# Output of a DFT surrogate for materials that may not exist (not calculations)

ML-r²SCAN run on Zr2CoCu (Amm2) finished: rigidity modulus = 35 GPa
ML-r²SCAN run on AgCrZrS4 (Cm) finished: rigidity modulus = 21 GPa